Approximate values: calculated results with some random noise added.

Question: For Mo migration by the vacancy mechanism in Al (Fm-3m, fcc, on Al's site, paired with a vacancy of Al), what is the vacancy formation energy E_f in approximate DFT-r2SCAN? Answer: about 0.7 eV.
Estimated vacancy formation energy E_f for migration of the Co_Au–V_Au pair in Au (approximate DFT-r2SCAN): about 0.76 eV.
For the vacancy formation energy E_f for Nb migration by the vacancy mechanism in Ru (P63/mmc, hcp, on Ru's site, paired with a vacancy of Ru), the approximate DFT-r2SCAN value is 2.80 eV.
Using approximate DFT-r2SCAN, we find that the vacancy formation energy E_f for migration of the Al_Pt–V_Pt pair in Pt is about 0.75 eV.
With the approximate DFT-r2SCAN functional, the vacancy formation energy E_f for migration of the Nb_Rh–V_Rh pair in Rh works out to about 1.78 eV.
Note on Pt migration by the vacancy mechanism in Ni (Fm-3m, fcc, on Ni's site, paired with a vacancy of Ni): vacancy formation energy E_f with approximate DFT-r2SCAN is about 1.20 eV.
In the case of migration of the Ni_Ag–V_Ag pair in Ag, the vacancy formation energy E_f from approximate DFT-r2SCAN is about 0.89 eV.
For the vacancy formation energy E_f for migration of the Ru_Ta–V_Ta pair in bcc Ta, the approximate DFT-r2SCAN value is 3.46 eV.
Within the approximate DFT-r2SCAN approximation, the vacancy formation energy E_f for migration of the Ru_Mo–V_Mo pair in Mo takes the value about 3.33 eV.
Estimated vacancy formation energy E_f for migration of the Pt_W–V_W pair in W (approximate DFT-r2SCAN): about 3.10 eV.
Within approximate DFT-r2SCAN, the vacancy formation energy E_f for Ti migration by the vacancy mechanism in Rh (Fm-3m, fcc, on Rh's site, paired with a vacancy of Rh) comes to 1.65 eV.
For reference, the approximate DFT-r2SCAN vacancy formation energy E_f for migration of the Pd_Rh–V_Rh pair in Rh is 2.1 eV.
For the vacancy formation energy E_f of migration of the Zn_Ru–V_Ru pair in Ru, approximate DFT-r2SCAN yields about 2.62 eV.
Approximate DFT-r2SCAN predicts the vacancy formation energy E_f for vacancy-mediated vanadium diffusion on the Nb sublattice in Nb to be about 2.39 eV.
The predicted vacancy formation energy E_f for migration of the Ge_Ru–V_Ru pair in Ru, using approximate DFT-r2SCAN, is 2.67 eV.
The approximate DFT-r2SCAN data give the vacancy formation energy E_f for migration of the Nb_Cu–V_Cu pair in Cu as 0.9 eV.
This section concerns migration of the Cu_Ir–V_Ir pair in Ir, whose vacancy formation energy E_f in approximate DFT-r2SCAN is about 1.67 eV.
Density functional theory with approximate DFT-r2SCAN puts the vacancy formation energy E_f for migration of the Sn_Mo–V_Mo pair in Mo at about 3.00 eV.
